According to ML-r²SCAN+rVV10, monoclinic Cs2Gd6N2Se7 in C2/m has a zero point energy of 29 meV/atom.
At the ML-r2SCAN level, Ca2La3Y3Ni in P2/m shows a zero point energy of 18 meV/atom.
At the ML-r2SCAN level, orthorhombic Hf3CuC in Cmcm shows a zero point energy of 39 meV/atom.
At the ML-r2SCAN level, rhombohedral Y6NiGe3Pd2 in R-3 shows a zero point energy of 24 meV/atom.
At the ML-r2SCAN level, tetragonal NiCu2Al in P4/mmm shows a zero point energy of 38 meV/atom.
According to ML-r2SCAN, monoclinic ordered Hg0.5Mg0.5S in Cm has a zero point energy of 36 meV/atom.
At the ML-r²SCAN+rVV10 level, orthorhombic Ca3Br5Cl in Ima2 shows a zero point energy of 24 meV/atom.
According to ML-r²SCAN+U, rhombohedral Fe2(TeO4)3 in R-3 has a zero point energy of 73 meV/atom.
According to ML-r2SCAN, tetragonal Zr(P2S6)2 in I41/a has a zero point energy of 52 meV/atom.
According to ML-r2SCAN, half-Heusler LiAlSi has a zero point energy of 55 meV/atom.
According to ML-r2SCAN, La6TiSn2C3N6O12 in P21/c has a zero point energy of 76 meV/atom.
According to ML-r2SCAN, tetragonal In2Ni2Sn in P42/mnm has a zero point energy of 24 meV/atom.
According to ML-r2SCAN, hexagonal Ti6Fe2Sn3TeC4 in P63/mmc has a zero point energy of 54 meV/atom.
At the ML-r2SCAN level, orthorhombic strontium zinc oxysulfide (SrZnOS) in Cmcm shows a zero point energy of 42 meV/atom.
At the ML-r2SCAN level, orthorhombic anhydrous calcium tartrate (CaH4C4O6) in C2221 shows a zero point energy of 172 meV/atom.
According to ML-r2SCAN, tetragonal NiPd5 in P4/mmm has a zero point energy of 28 meV/atom.
According to ML-r²SCAN+rVV10, monoclinic RbGaCl3 in P21/c has a zero point energy of 26 meV/atom.
According to ML-r2SCAN, monoclinic HfRuIrIn in Pm has a zero point energy of 27 meV/atom.
According to ML-r²SCAN+rVV10, orthorhombic BaYAgTe2Se in Cmcm has a zero point energy of 19 meV/atom.
According to ML-r2SCAN, CaNbO3 in Pnma has a zero point energy of 61 meV/atom.
According to ML-r²SCAN+rVV10, Ca2GeSe4 in P21/m has a zero point energy of 28 meV/atom.
According to ML-r²SCAN+U, orthorhombic Sr4FeRuO8 in Cmmm has a zero point energy of 54 meV/atom.
According to ML-r2SCAN, tetragonal AgBS2 in I-42d has a zero point energy of 57 meV/atom.
At the ML-r2SCAN level, trigonal CaHfSeO6 in P-31c shows a zero point energy of 72 meV/atom.
According to ML-r2SCAN, Ba5Na3CaMoO12 in Pm has a zero point energy of 47 meV/atom.
According to ML-r²SCAN+rVV10, monoclinic In2AgAs3S8 in P2/m has a zero point energy of 34 meV/atom.
At the ML-r²SCAN+U level, tetragonal CuCrTeO6 in P42nm shows a zero point energy of 72 meV/atom.
At the ML-r2SCAN level, cubic Cu17Se15 in Pm-3m shows a zero point energy of 26 meV/atom.
According to ML-r²SCAN+U, tetragonal K3MnF7 in P4/mbm has a zero point energy of 46 meV/atom.
According to ML-r²SCAN+rVV10, monoclinic ordered Ba0.5Sr0.25Ca0.25Se in P2/m has a zero point energy of 21 meV/atom.
According to ML-r²SCAN+U, monoclinic Na21Sc3Co2Br34 in C2/c has a zero point energy of 22 meV/atom.
At the ML-r2SCAN level, cubic Ta2Os3IrAl2 in Pn-3m shows a zero point energy of 35 meV/atom.